Predictions of a model fitted to DFT for possibly hypothetical materials (not calculations).

## HfTiZn2Co21SnC7 in P-4m2
ML-r2SCAN meta-GGA results
reflectivity at 450 nm: 49 %

## Pd2ZnSeS2 in Cmc21
ML-r²SCAN+rVV10 and r²SCAN results
longitudinal piezoelectric g constant maximised over direction: 43 mV m/N

## La6Zn23 in Fm-3m
ML-r2SCAN meta-GGA results
reflectance dip wavelength: 559 nm

## Al4AuMg3Ba2 in P-4m2
ML-r2SCAN meta-GGA results
absorption cross section per particle volume (C_abs/V) for a small sphere immersed in water, 700 to 1350 nm: 7.0 μm²/μm³

## Ba5Mg5O14 in Ama2
ML-r²SCAN+U results
electron effective mass along c: 1.6 m_e

## TeP5 in C2
ML-r²SCAN + SOC results
r²SCAN bandgap including SOC: 1.0 eV

## Ga2ScMgLa5 in P4/mmm
ML-r2SCAN meta-GGA results
reflectivity at 633 nm: 62 %

## Cd2Ru3O8 in C2/m
ML-r²SCAN shifted to the HSE06 gap results
Δn at 589 nm: 1.0

## PtBa2O3 in Immm
ML-r²SCAN shifted to the HSE06 gap results
real part of the refractive index for E ∥ c at 589 nm: 2.3

## BrF5 in C2/m
ML-HSE06 hybrid DFT results
predicted smallest direct gap: 5.1 eV

## Pd6KAs4 in P-6m2
ML-r2SCAN meta-GGA results
reflectivity at 450 nm: 43 %

## Bi2S2Se in R-3m
ML-r²SCAN+rVV10 and r²SCAN results
hole polaron effective mass: 0.6 m_e